All values below are estimates from a machine-learned model of what the named method would give, not calculations or measurements. Some random noise has been added.

With exchange and correlation described by estimated DFT (r2SCAN), the interface segregation energy (lowest-energy interface site minus semiconductor bulk site) for an interface between Ti3Pt5 and Si(110) containing a single Fe interstitial (remark: an idealized interface) is about -2.0 eV.
With estimated hybrid DFT (HSE06), the binding energy for neutral pair from neutral constituents (positive = bound) for the Fe-Zr pair (Fe_Sr–Zr_Ti) in tetragonal TiSrO3 is 0.9 eV.
Q: What is the estimated DFT (r2SCAN) work of separation for an interface holding 10.4 S atoms per square nanometre between Cu(111) and ZrO2-terminated cubic perovskite-structured BaZrO3(001) (remark: not checked against measurements)? A: 0.2 J/m2.
Here the segregation energy per dopant atom for Be on a host lattice site placed at the LaZn-on-Si(001) interface (remark: an idealized interface) is given by estimated DFT (r2SCAN) as about -2.5 eV.
For a single Li interstitial held at a vacancy decorated with four Ge on adjacent substitutional sites in silicon, estimated hybrid DFT (HSE06) gives the sequential binding energy (energy with which the preformed neutral cluster holds one further neutral interstitial) as about 1.8 eV.
